Calculated results with some random noise added

Compound & Symmetry & Case & Method & Result \\
\hline
InGaZnO4 & P2/m & substitutional Li on the Zn sublattice paired with Sn replacing an In atom, an ordered alloy & approximate HSE06 & neutral-state association energy 2.53 eV \\
germanium & - & gallium on the germanium site paired with an oxygen interstitial & approximate HSE06 & binding energy (positive if they attract) (between neutral defects) 0.23 eV \\